ML estimates for real and hypothetical materials (not first-principles results)

Calculations on the (112̄) facet of Mg₂TiV₂F₁₇ (C2/c, No. 15) (from the bulk band edges) with ML-r2SCAN+U yield an ionization potential of 8.8 eV.
With ML-r2SCAN+rVV10, we obtain for the (001) facet of tetragonal TaO(PO₄) (from the bulk band edges) an ionization potential of 9.5 eV.
Calculations on the (100) facet of Y₇ScV₈O₃₂ (I4̄, No. 82) (from the bulk band edges) with ML-r2SCAN meta-GGA yield an ionization potential of 7.7 eV.
Calculations on the (10-2) surface of Sc3SbO3 (C2/m) (from the bulk band edges) with ML-HSE06 hybrid DFT yield an ionization potential of 3.4 eV.
Calculations on the (011) facet of GdAgSnS₄ (Imma, No. 74) (from the bulk band edges) with ML-HSE06 hybrid DFT yield an ionization potential of 5.6 eV.
Calculations on the (105) surface of MgGeF6 (Immm) (from the bulk band edges) with ML-HSE06 hybrid DFT yield an ionization potential of 12.1 eV.
With ML-HSE06 hybrid DFT, we obtain for the (100) facet of Hf₂SiN₄ (Pnma, No. 62) (from the bulk band edges) an ionization potential of 5.8 eV.
With ML-HSE06 hybrid DFT, we obtain for the (120) surface of LiVO3 (Pbcm) (from the bulk band edges) an ionization potential of 9.5 eV.
Calculations on the (001) surface of S5As4 (Cmce) (from the bulk band edges) with ML-HSE06 hybrid DFT yield an ionization potential of 5.9 eV.
Calculations on the (0001) facet of Rb₃P (P6₃/mmc, No. 194) (from the bulk band edges) with ML-r2SCAN+rVV10 yield an ionization potential of 1.8 eV.
Calculations on the (010) facet of In₂SnSe₄ (Cc, No. 9) (from the bulk band edges) with ML-HSE06 hybrid DFT yield an ionization potential of 5.7 eV.
Calculations on the (110) facet of Sr₃B₂S₆ (C2/c, No. 15) (from the bulk band edges) with ML-HSE06 hybrid DFT yield an ionization potential of 5.3 eV.
Calculations on the (110) facet of RbNiO₂ (I4̄2d, No. 122) (from the bulk band edges) with ML-r2SCAN+U yield an ionization potential of 4.5 eV.
Calculations on the (010) surface of ZnWSiN4 (Fdd2) (from the bulk band edges) with ML-r2SCAN meta-GGA yield an ionization potential of 6.2 eV.
Calculations on the (110) surface of Sr2MgWSe6 (P21/c) (from the bulk band edges) with ML-r2SCAN+U yield an ionization potential of 5.5 eV.
With ML-r2SCAN meta-GGA, we obtain for the (10-10) surface of K2RuF6 (P-3m1) (from the bulk band edges) an ionization potential of 4.6 eV.
Calculations on the (011̄5) facet of ScCrN₂ (R3̄m, No. 166) (from the bulk band edges) with ML-r2SCAN meta-GGA yield an ionization potential of 4.0 eV.
With ML-HSE06 hybrid DFT, we obtain for the (021) facet of Fe₂ScSbS₅ (P1̄, No. 2) (from the bulk band edges) an ionization potential of 5.9 eV.
Calculations on the (100) facet of Mo₂B₂O₉ (Pm, No. 6) (from the bulk band edges) with ML-r2SCAN meta-GGA yield an ionization potential of 8.7 eV.
With ML-r2SCAN meta-GGA, we obtain for the (203̄) facet of Ba₂AuP (C2, No. 5) (from the bulk band edges) an ionization potential of 2.8 eV.
Calculations on the (11-2) surface of Cd2Mn2AsP3 (C2) (from the bulk band edges) with ML-HSE06 hybrid DFT yield an ionization potential of 5.4 eV.
Calculations on the (100) facet of RbZnNO₄ (P2₁, No. 4) (from the bulk band edges) with ML-r2SCAN meta-GGA yield an ionization potential of 6.1 eV.
With ML-HSE06 hybrid DFT, we obtain for the (112̄0) facet of BaRaNF (R3m, No. 160) (from the bulk band edges) an ionization potential of 2.2 eV.
With ML-HSE06 hybrid DFT, we obtain for the (010) facet of NaLi₃AsAu₃F₁₂ (P1, No. 1) (from the bulk band edges) an ionization potential of 7.3 eV.
Calculations on the (111) facet of ordered Sr₀.₅Ca₀.₅Al₂Ga₂O₇ (Fmmm, No. 69) (from the bulk band edges) with ML-r2SCAN meta-GGA yield an ionization potential of 6.3 eV.
With ML-r2SCAN+rVV10, we obtain for the (211) facet of ordered Rb₀.₅Li₀.₅AgCl₂ (I222, No. 23) (from the bulk band edges) an ionization potential of 5.4 eV.
With ML-HSE06 hybrid DFT, we obtain for the (10-2) surface of Cu2Al2O5 (P-1) (from the bulk band edges) an ionization potential of 6.8 eV.
With ML-r2SCAN meta-GGA, we obtain for the (112̄) facet of GaSO₃Cl₂F (Cm, No. 8) (from the bulk band edges) an ionization potential of 8.7 eV.
With ML-r2SCAN meta-GGA, we obtain for the (0001) facet of CdZr₄(AsO₄)₆ (R3̄, No. 148) (from the bulk band edges) an ionization potential of 8.1 eV.
With ML-HSE06 hybrid DFT, we obtain for the (110) facet of MgBe₄S₅ (I4̄, No. 82) (from the bulk band edges) an ionization potential of 6.9 eV.
Calculations on the (011) facet of MgB₂C₂ (Pmmn, No. 59) (from the bulk band edges) with ML-HSE06 hybrid DFT yield an ionization potential of 4.4 eV.